Estimates, from a fitted model

# ML-estimated fundamental band gap [eV]
K3Be3P3C2S15: 3.39
Ca1.4Eu0.001MgSi1.599O6: 7.13
Ti0.43Na0.57TlS2: 1.80
AlH13Br4N4: 5.20
SrLiCO3F: 6.71
GdNaSe2: 3.02
Sn2Zn3Rb2S8: 2.81
AgTaKCsO4: 3.19
Hg3Sn3Na2S10: 2.31
Sr3GeSb2S8: 1.90
monoclinic Sc2Cs3P3O12 [No. 14]: 5.67
Cd0.03Mg0.97Cl2: 7.29
SrNi0.5Cu0.5O2: 1.34
In1.04Ga0.96HgSe4: 1.71
Cs3Li4N4O2Re: 2.27
RbV2Cl3O13: 2.83
Ba0.59Tl0.001ClI1.409: 2.34
Ga2Na2SiS6: 3.64
Rb1.8Sr0.2PdC2 [P-3m1]: 2.70
ReNa5N4: 2.34
K2Ge2Hg3Se10Os: 1.89
Mg0.05Cd0.95In2S4: 2.37
Ba0.06Sr2.94Ta2CuO9: 2.71
Er1.9Dy0.1CdS4: 2.54